Approximate values from a learned model for materials that may not exist.

Task: estimate the ML-r2SCAN+rVV10 with HSE06 band edges result for an Ag(001) coating on BN(0001) (layered boron nitride structure).
Answer: electron barrier 2.68 eV

Q: What does ML-r2SCAN with hybrid band edges give for amorphous Nb2Se5 on monolayer WS2 (remark: a learned potential made the glass; this method failed a lab check)?
A: The electron barrier is 0.55 eV.

Task: estimate the ML-r2SCAN result for Ca16Ir3PdRh4 (space group Pbcn, No. 60).
Answer: phonon-limited resistivity at 300 K 45.8 μΩ cm

Task: estimate the ML-r2SCAN result for Ba2Sr2PoTeO10 (space group C2/c, No. 15).
Answer: mean electron effective mass 0.77 m_e